crystal & symmetry & functional & vibrational free energy (1000 K) [meV/atom] \\
\hline
yttrium heptatantalate & P$\bar{6}$c2 & ML-r2SCAN & -210 \\
CaZrZn & Pnma & ML-r2SCAN & -433 \\
BaSr$_{3}$Si$_{2}$ & Pmc2$_{1}$ & ML-r2SCAN & -489 \\
CsMnCrO$_{4}$ & Imma & ML-r2SCAN+U & -226 \\
Mg$_{2}$Al$_{4}$VNi$_{26}$ & I4/mmm & ML-r2SCAN & -308 \\
Sc2Se2S & C2/m & ML-r2SCAN & -369 \\
TlGa(SeO4)2 & C2/m & ML-r2SCAN & -252 \\
SrCo(TeO3)2 & C2/c & ML-r2SCAN & -286 \\
Al$_{4}$PAs$_{3}$ & P$\bar{4}$3m & ML-r2SCAN+rVV10 & -291 \\
Y$_{5}$Ru$_{2}$Si$_{12}$ & Pmn2$_{1}$ & ML-r2SCAN+U & -311 \\
CsKCe$_{2}$Se$_{2}$S$_{2}$ & I222 & ML-r2SCAN+rVV10 & -470 \\
GaZrO$_{4}$ & P$\bar{1}$ & ML-r2SCAN & -193 \\
HfNiPo & F-43m & ML-r2SCAN & -460 \\
Mn$_{2}$TiN$_{6}$ & P$\bar{3}$1m & ML-r2SCAN+U & -140 \\
CrSiO4 & Cmmm & ML-r2SCAN+U & -106 \\
scandium monosilicate & I4$_{1}$/amd & ML-r2SCAN & -156 \\
FrRbBi2S4 & P-1, No. 2 & ML-r2SCAN+rVV10 & -506 \\
Ba$_{3}$Nb$_{2}$O & R$\bar{3}$m & ML-r2SCAN+rVV10 & -492 \\
HgCdSnS$_{4}$ & I$\bar{4}$ & ML-r2SCAN+rVV10 & -424 \\
K$_{2}$NpCl$_{6}$ & C2/m & ML-r2SCAN+rVV10 & -480 \\
Ti$_{5}$CuSb$_{3}$ & P6$_{3}$/mcm & ML-r2SCAN & -364 \\
ScInO$_{4}$ & Fddd & ML-r2SCAN+U & -212 \\
Mn$_{4}$Ga$_{3}$Ag$_{2}$O$_{9}$ & Pna2$_{1}$ & ML-r2SCAN & -274 \\
BaSrCa$_{2}$Sn$_{2}$ & P2$_{1}$/c & ML-r2SCAN & -517 \\
MgYP & Pnma & ML-r2SCAN & -335 \\
Bi$_{2}$MgHfO$_{6}$ & P2$_{1}$/c & ML-r2SCAN & -284 \\
SrAg$_{2}$TiTe$_{4}$ & Ima2 & ML-r2SCAN & -553 \\
H$_{6}$CS$_{2}$NO$_{4}$ & Cmcm & ML-r2SCAN+rVV10 & -4 \\
Na$_{2}$ZnF$_{4}$ & P2$_{1}$/c & ML-r2SCAN & -316 \\
Mg$_{2}$Mn$_{2}$Ta$_{2}$O$_{9}$ & P2$_{1}$/c & ML-r2SCAN+U & -211 \\
KCa$_{2}$N$_{10}$O$_{8}$S$_{4}$ & P$\bar{1}$ & ML-r2SCAN & -194 \\
SrN$_{2}$Al$_{9}$ & P6/mmm & ML-r2SCAN & -262 \\